To the reader: each result here is what a machine-learned model estimates the named functional would give, not a calculation or measurement. Some random noise has been added.

Estimated pair dissociation energy (energy needed to split the neutral pair into isolated neutral defects) for C (Fd-3m) containing Ti on the C sublattice and vanadium on a host lattice site as nearest neighbours (estimated HSE06): 1.96 eV.
Using estimated HSE06, we find that the defect-pair binding energy (all species neutral, positive for attraction) for a complex of the O_i defect and Ge substituting for Hf at nearest-neighbour separation in Hf0.5Zr0.5O2 in hafnia's polar orthorhombic form, with Hf and Zr in alternate (001) planes is 0.17 eV.
System: N occupying one Si site sitting between the NbGe2 film and the SiGe(110) surface (remark: an idealized interface); functional: estimated r2SCAN; segregation energy (final minus initial energy as the dopant leaves the semiconductor interior for the best interface site): -2.6 eV.
Using estimated r2SCAN, we find that the bulk-to-interface transfer energy (dopant energy at the best interface site minus that in the semiconductor) for an extra Au atom between lattice sites at the plane of contact between CaGe and Ge(110) (remark: an idealized interface) is -1.4 eV.
For the nearest-neighbour configuration of Bi on the C sublattice and an extra C atom between lattice sites in 3C-SiC (remark: all defects neutral), the defect-pair binding energy at the estimated HSE06 level of theory is 1.0 eV.
